bismuth scandium oxide(010) [Pna2₁, No. 33] by ML-r²SCAN+rVV10 => E_vac − E_VBM 5.91 eV
Ta₂MgN₄(011̄2) [R3̄, No. 148] by ML-r2SCAN meta-GGA => E_vac − E_VBM 4.78 eV
Cr₃Mn₃TbLi₃S₁₁(010) [Pnma, No. 62] by ML-r²SCAN+rVV10 (remark: 4f levels left out) => E_vac − E_VBM 5.18 eV
BeRb₄P₂(112̄6) [R3̄m, No. 166] by ML-r²SCAN+rVV10 => E_vac − E_VBM 2.09 eV
Na7VO6 [P213], (110) surface by ML-r2SCAN meta-GGA => E_vac − E_VBM 3.26 eV
BiMg2O2(VO4) [Cmcm], (130) surface by ML-r2SCAN meta-GGA => E_vac − E_VBM 6.26 eV
Ce₂SeCl₂F₂(112̄0) [R3̄m, No. 166] by ML-r²SCAN+rVV10 => E_vac − E_VBM 4.50 eV
CuZn₃Nb₃N₆O₆(010) [Cm, No. 8] by ML-DFT (PBEsol) => E_vac − E_VBM 4.73 eV
Li2TiWO6 [P2/c], (110) surface by ML-r2SCAN meta-GGA => E_vac − E_VBM 7.68 eV
K3NiS2 [R-3c], (01-18) surface by ML-r2SCAN meta-GGA => E_vac − E_VBM 2.26 eV
defect wurtzite C₂N₃H(110) by ML-r2SCAN meta-GGA => E_vac − E_VBM 6.74 eV
BaPd2Se3 [P212121], (100) surface by ML-r²SCAN+rVV10 => E_vac − E_VBM 4.46 eV